Calculated results with some random noise added

approximate HSE06 gives the Cuᵢ-Zr_Hf complex in baddeleyite-type hafnium oxide an association energy for Zr_Hf⁰ + Cuᵢ⁻¹ → (Zr_Hf–Cuᵢ)⁻¹ (energy released on pairing) of 0.51 eV. approximate HSE06 gives the Hᵢ-S_C complex in 4H-silicon carbide (P6₃mc) an association energy for neutral pair from neutral constituents (energy released on pairing) of 2.68 eV.